Q: What does ML-r²SCAN give for Nd2TiSi4O11 (P2/m) (remark: without LO-TO splitting)?
A: The top zone-centre optical mode is 1074 cm⁻¹.

Task: estimate the ML-r²SCAN result for NiGe₃Pd₂ (No. 220) (remark: without LO-TO splitting).
Answer: top zone-centre optical mode 259 cm⁻¹

Q: What does ML-r2SCAN+rVV10 give for Mn₃Bi₂Te₆ (No. 70) (remark: without LO-TO splitting)?
A: The top zone-centre optical mode is 168 cm⁻¹.

Task: estimate the ML-r²SCAN result for K₂PbO₃ (No. 14) (remark: without LO-TO splitting).
Answer: top zone-centre optical mode 576 cm⁻¹

Q: What does ML-r²SCAN give for Sr₃Li₈Ca₃Si₂Sn₂N₁₂ (No. 2) (remark: without LO-TO splitting)?
A: The top zone-centre optical mode is 808 cm⁻¹.

Task: estimate the ML-r²SCAN result for K₁₁Pr₂Mo₃O₂₈ (No. 2) (remark: without LO-TO splitting).
Answer: top zone-centre optical mode 1126 cm⁻¹

Q: What does ML-r²SCAN give for DyFe₂O₄Br (No. 15) (remark: without LO-TO splitting)?
A: The top zone-centre optical mode is 704 cm⁻¹.

Task: estimate the ML-r²SCAN result for ScCoC₂ (No. 129) (remark: without LO-TO splitting).
Answer: top zone-centre optical mode 1211 cm⁻¹

Q: What does ML-r²SCAN give for ZrSc₃N₄ (No. 221) (remark: without LO-TO splitting)?
A: The top zone-centre optical mode is 573 cm⁻¹.

Q: What does ML-r²SCAN give for HfBaSi₂O₇ (No. 2) (remark: without LO-TO splitting)?
A: The top zone-centre optical mode is 1083 cm⁻¹.

Task: estimate the ML-r²SCAN result for Sc₅Ni₄Ge₆ (No. 71) (remark: without LO-TO splitting).
Answer: top zone-centre optical mode 304 cm⁻¹

Task: estimate the ML-r²SCAN result for Ca4As2S (Cmcm) (remark: without LO-TO splitting).
Answer: top zone-centre optical mode 309 cm⁻¹

Task: estimate the ML-r²SCAN result for La4Ga2O9 (P21/c) (remark: without LO-TO splitting).
Answer: top zone-centre optical mode 755 cm⁻¹

Task: estimate the ML-r2SCAN+rVV10 result for PrTa₃Mo₂Se₆O₉ (No. 62) (remark: without LO-TO splitting).
Answer: top zone-centre optical mode 880 cm⁻¹

Q: What does ML-r2SCAN+rVV10 give for BaSr₂CdSe₄ (No. 63) (remark: without LO-TO splitting)?
A: The top zone-centre optical mode is 205 cm⁻¹.

Q: What does ML-r2SCAN+rVV10 give for Te₂O (No. 5) (remark: without LO-TO splitting)?
A: The top zone-centre optical mode is 539 cm⁻¹.

Q: What does ML-HSE give for Pb₂YSbO₆ (No. 12) (remark: without LO-TO splitting)?
A: The top zone-centre optical mode is 738 cm⁻¹.

Task: estimate the ML-r²SCAN result for Ti₈GaC₄ (No. 87) (remark: without LO-TO splitting).
Answer: top zone-centre optical mode 682 cm⁻¹

Task: estimate the ML-r2SCAN+rVV10 result for RbCaAl3Si5O16 (P-1) (remark: without LO-TO splitting).
Answer: top zone-centre optical mode 1171 cm⁻¹

Q: What does ML-r2SCAN+U give for RaCr₂Ni₃Pb₄O₁₈ (No. 2) (remark: without LO-TO splitting)?
A: The top zone-centre optical mode is 854 cm⁻¹.

Task: estimate the ML-r²SCAN result for Ca₃BiP (No. 62) (remark: without LO-TO splitting).
Answer: top zone-centre optical mode 322 cm⁻¹

Task: estimate the ML-r²SCAN result for La₅Y₅Sc₂Co₃ (No. 115) (remark: without LO-TO splitting).
Answer: top zone-centre optical mode 195 cm⁻¹

Task: estimate the ML-r2SCAN+U result for Cr4Al2O9 (Cc) (remark: without LO-TO splitting).
Answer: top zone-centre optical mode 757 cm⁻¹

Q: What does ML-r²SCAN give for Na₃Al₃ZnCd₇O₁₄ (No. 14) (remark: without LO-TO splitting)?
A: The top zone-centre optical mode is 795 cm⁻¹.